Predictions of a model fitted to DFT for possibly hypothetical materials (not first-principles results):

ML-r²SCAN run on MgSnP2 in I-42d, No. 122, V_Mg^{0} defect, Mg-rich conditions finished: formation energy = 4.51 eV
ML-r²SCAN run on Ca6WO8 in Fm-3m, neutral O vacancy, O-rich finished: formation energy = 6.39 eV
ML-r²SCAN+rVV10 run on Li7PS2 in R-3, No. 148, V_S^{0} defect, S-rich conditions finished: formation energy = 5.34 eV
ML-r²SCAN run on Nb7B4C4 in Immm, neutral B vacancy, B-rich finished: formation energy = 1.70 eV
ML-r²SCAN run on Sr2MnS3 in Pmn21, neutral Sr vacancy, Sr-rich finished: formation energy = 6.24 eV
ML-r²SCAN run on Sc6Zn7 in R-3m, neutral Sc vacancy, Sc-rich finished: formation energy = 1.83 eV
ML-r²SCAN run on Mg3Ta2O8 in Cmce, No. 64, V_O^{0} defect, O-rich conditions finished: formation energy = 6.34 eV
ML-r²SCAN+rVV10 run on Li2GeTe2Se in Cmc21, No. 36, V_Li^{0} defect, Li-rich conditions finished: formation energy = 2.59 eV
ML-r²SCAN run on ZnCu6MoO6 in P-1, No. 2, V_O^{0} defect, O-rich conditions finished: formation energy = 3.41 eV
ML-r²SCAN run on Sm2Mn5B10Pt8 in R3m, No. 160, V_B^{0} defect, B-rich conditions finished: formation energy = 0.58 eV
ML-r²SCAN run on CaAg2SnS4 in P-42m, neutral S vacancy, S-rich finished: formation energy = 1.60 eV
ML-r²SCAN run on FeCu3 in Fm-3m, No. 225, V_Fe^{0} defect, Fe-rich conditions finished: formation energy = 0.71 eV
ML-r²SCAN run on Fe6Ga2Al in P-3m1, No. 164, V_Al^{0} defect, Al-rich conditions finished: formation energy = 1.87 eV
ML-r²SCAN run on PdMg39N40 in Cm, No. 8, V_N^{0} defect, N-rich conditions finished: formation energy = -0.32 eV
ML-r²SCAN run on Y6WO12 in R-3, No. 148, V_Y^{0} defect, Y-rich conditions finished: formation energy = 13.54 eV
ML-r²SCAN run on Ru5InSi4 in P4/mmm, neutral Ru vacancy, Ru-rich finished: formation energy = 1.24 eV